Properties predicted by machine learning for real and hypothetical materials (not calculations)

compound	method	remark	work of separation W$_{sep}$ [J m-2]
cobalt aluminide (110)–orthorhombic perovskite-structured calcium titanate (001) interface	ML-r2SCAN+rVV10	this method failed a lab check	1.30
tantalum (110)–bixbyite-structured scandium oxide (110) interface	ML-r2SCAN+rVV10	this method failed a lab check	1.84
Pt$_3$Sn (111)–ruthenium diboride-structured osmium diboride (110) interface	ML-r2SCAN+rVV10	this method failed a lab check	3.31
nickel monoaluminide (110)–rock salt-structured magnesium oxide (001) interface	ML-r2SCAN+rVV10	this method failed a lab check	0.69
titanium nitride (001)–olivine-structured beryllium aluminate (101) interface	ML-r2SCAN+rVV10	this method failed a lab check	1.32
strontium (111)–caesium chloride-structured ruthenium monosilicide (110) interface	ML-r2SCAN+rVV10	this method failed a lab check	2.11
tin (100)–wurtzite-structured zinc oxide (10$\bar{1}$0) interface	ML-r2SCAN+rVV10	this method failed a lab check	0.94
Pt$_3$Sn (111)–C-terminated tungsten carbide-structured molybdenum monocarbide (0001) interface	ML-r2SCAN+rVV10	this method failed a lab check	3.82
Os(0001) on TiO2(100) (rutile structure)	ML-r2SCAN+rVV10	this method failed a lab check	1.19
scandium (0001)–andalusite-structured Al$_2$SiO$_5$ (101) interface	ML-r2SCAN+rVV10	this method failed a lab check	1.90
CuZn(110) on LiNbO3(11−20) (lithium niobate structure)	ML-r2SCAN+rVV10	this method failed a lab check	0.76
niobium (110)–orthorhombic perovskite-structured strontium stannate (001) interface	ML-r2SCAN+rVV10	this method failed a lab check	3.58
aluminum (111)–rock salt-structured hafnium nitride (001) interface	ML-r2SCAN+rVV10	this method failed a lab check	2.03
osmium (0001)–Sr-terminated orthorhombic perovskite-structured strontium hafnate (010) interface	ML-r2SCAN+rVV10	this method failed a lab check	0.96
bismuth (0001)–BaO-terminated cubic perovskite-structured barium zirconate (001) interface	ML-r2SCAN+rVV10	this method failed a lab check	0.32
silver (111)–cubic perovskite-structured potassium magnesium fluoride (110) interface	ML-r2SCAN+rVV10	this method failed a lab check	0.44
titanium nitride (001)–SnO2-terminated cubic perovskite-structured barium stannate (001) interface	ML-r2SCAN+rVV10	this method failed a lab check	2.03
Rh(001) on WSi-ended W5Si3(110) (W5Si3 structure)	ML-r2SCAN+rVV10	this method failed a lab check	5.71
gold (001)–spinel-structured zinc aluminate (001) interface	ML-r2SCAN+rVV10	this method failed a lab check	0.80
cadmium (0001)–CuAl2-structured dinickel boride (101) interface	ML-r2SCAN+rVV10	this method failed a lab check	2.45
Ca(001) on GeO2(0001) (quartz structure)	ML-r2SCAN+rVV10	this method failed a lab check	2.90
Na(110) on KCl(001) (rock salt structure)	ML-r2SCAN+rVV10	this method failed a lab check	0.19
platinum (001)–ζ-Fe2N-structured dimolybdenum carbide (101) interface	ML-r2SCAN+rVV10	this method failed a lab check	4.55
rhenium (0001)–FeB-structured zirconium monosilicide (210) interface	ML-r2SCAN+rVV10	this method failed a lab check	3.95